crystal  symmetry  functional  result
BGa7N8  Cm, monoclinic  ML-HSE06  electronic permittivity 5.19
Sb6Se5  P1, triclinic  ML-r2SCAN  electronic permittivity by r2SCAN 19.3
CrNaS4Sn  Pm, monoclinic  ML-r2SCAN  electronic permittivity 6.29
AlF6Sn2  P-1, triclinic  ML-r2SCAN+U+rVV10 and HSE06  electronic permittivity 3.07
Er3Ga3H8O4  P31m  ML-r2SCAN+U and HSE06  electronic permittivity 4.84
AlGeNaO6Sr3  Cm, monoclinic  ML-r2SCAN and HSE06  electronic permittivity 3.37
PrGaO3  Pmc21  ML-HSE06  electronic permittivity 4.17
AgF22Ir2Sr4  Pc, monoclinic  ML-HSE06  electronic permittivity 2.74
NaCo2V2O8  I41/acd  ML-HSE06  electronic permittivity 4.63
Na2Se4SnZn  I-4, tetragonal  ML-HSEsol  electronic permittivity 4.91
Al2MoO6  C2/m, monoclinic  ML-HSE06  electronic permittivity 4.17
ordered LiAs0.5P0.5  P2_1/c, monoclinic  ML-HSE06, on the structure from r2SCAN+rVV10  electronic permittivity in HSE06 8.5
ZnB2O4  I-42d  ML-HSE06  electronic permittivity 3.07
Ba4O12PtSn3  C2/m, monoclinic  ML-HSE06  electronic permittivity 4.22
CsPbBr3  Pnma  ML-HSE06  electronic permittivity 3.93
Pb8MnSi6O21  R-3c  ML-HSE06  electronic permittivity 3.82
LuNO4  I-4, tetragonal  ML-r2SCAN  electronic permittivity 2.50
HfO7V2  P2_1, monoclinic  ML-HSE06  electronic permittivity 3.45
Fe8La3O48Pr21  P-1, triclinic  ML-r2SCAN+U and HSE06  electronic permittivity 4.31
BiRh3Ga2S3  P212121  ML-r2SCAN  electronic permittivity by r2SCAN 24.3
Cs2PtSe2  C2/m, monoclinic  ML-HSE06, on the structure from r2SCAN+rVV10  electronic permittivity in HSE06 5.24
Ba3CaO9Ru2  P6_3/mmc, hexagonal  ML-HSE06  electronic permittivity 4.73
BeH3Rb  P2_1/c, monoclinic  ML-r2SCAN  electronic permittivity by r2SCAN 2.64
BeGeS6Sc2  Pccn, orthorhombic  ML-r2SCAN  electronic permittivity by r2SCAN 6.28